These calculated values have been blurred a little, so none is exact

crystal	space group	case	theory	remark	migration barrier (in all three dimensions) [eV]
SnO2	P42/mnm	Ge migration by the vacancy mechanism, rutile, on Sn's site, paired with a vacancy of Sn, charge -4	approximate r²SCAN	r2SCAN's barrier changed by -0.31 eV from the smaller supercell to the larger, so it may not be converged in the cell's size	2.41